Estimates, from a fitted model

Columns: ML-estimated volume per atom [Å³]; ML-estimated Young's modulus [GPa]; ML-estimated Debye temperature [K]; ML-estimated formation enthalpy [eV per atom]
ZnH6Ta4SO: 10.18, 140, 336, -0.57
CuV2Se: 14.42, 140, 333, -0.36
YMnIn2: 22.2, 90, 253, -0.40
Nb2Ba5Cl2O9: 20.2, 65, 259, -3.12
RbSbCl6: 29.5, 13, 140, -1.27
MnDySe6N6O4 (Cmcm): 19.63, 33, 210, -0.46
YbZn0.95Fe0.05Sn: 23.3, 78, 227, -0.56
CoSr4Sb6S14 (P2_1/c): 24.9, 42, 226, -0.97
Zr4FeH4N8: 10.21, 180, 500, -1.08
Sm3CuB: 24.0, 68, 218, -0.24
Hg3Cr2S12Se3: 22.9, 37, 195, -0.34
V2Sn7O15 (C2/m): 13.67, 110, 363, -1.95
C16H10Sr3N7O3: 11.43, 31, 313, -0.37
TbBrS (P4/nmm): 27.8, 44, 197, -2.30
Y3Br3O (I4132): 24.8, 60, 233, -2.29
P6Sr6S17: 23.7, 43, 256, -1.34
SbCNBr4O: 28.0, 12, 121, -0.35
CuNaCO3F: 11.41, 73, 398, -1.72
TlAs: 28.5, 51, 171, 0.00
Cu4N9H6I3C6O: 14.72, 19, 202, 0.04
KGa3SnF12: 13.75, 51, 292, -2.83
PtCrNbO6: 10.82, 250, 513, -1.97
CaLaCuBO5: 11.71, 160, 460, -2.80
Fe2C4Se5: 21.7, 28, 191, 0.28